Machine-learning estimates, not calculations

cubic nickel (100) on top of hafnium oxide (010) (Pbca) / surrogate r²SCAN+rVV10 (remark: this method failed a lab check: work of separation) / interfacial work of separation: 2 J/m2
yttrium disilicate (110) (thortveitite type)–osmium (0001) interface / surrogate r²SCAN+rVV10 (remark: this method failed a lab check: a work of adhesion's change between two substrates) / interfacial work of separation: 1.1 J/m2
Hf-terminated strontium hafnate (010) (orthorhombic perovskite type)–magnesium (0001) interface / surrogate r²SCAN+rVV10 (remark: this method failed a lab check: a work of adhesion's change between two substrates) / interfacial work of separation: 0.8 J/m2
Ba(110) on TiC(001) (rock salt structure) / surrogate r²SCAN+rVV10 (remark: this method has passed no lab check, and failed one on pairs that react) / interfacial work of separation: 1.4 J/m2
orthorhombic scandium monogermanide (010) on top of cubic PtSn2 (110) / surrogate r²SCAN+rVV10 / interfacial work of separation: 1.6 J/m2
Pbcm PbO(100) on P63/mmc MoTe2(0001) / surrogate r²SCAN+rVV10 / interfacial work of separation: 0.3 J/m2
Fd-3m ZrMo2(100) on Pnnm PtGe2(110) / surrogate r²SCAN+rVV10 / interfacial work of separation: 3.7 J/m2
Fm-3m Cu(110) on Fddd TiSi2(111) / surrogate r²SCAN+rVV10 / interfacial work of separation: 2.8 J/m2